MnIr2 (#63) by ML-DFT-r2SCAN → vibrational Helmholtz energy A_vib at 298 K -23 meV per atom
KHS2O7 (P-1) by ML-DFT-r2SCAN → vibrational Helmholtz energy A_vib at 298 K 81 meV per atom
AgMgInTe3 (#8) by ML-r²SCAN+rVV10 → vibrational Helmholtz energy A_vib at 298 K -58 meV per atom
KMnBi (#129) by ML-r²SCAN+rVV10 → vibrational Helmholtz energy A_vib at 298 K -57 meV per atom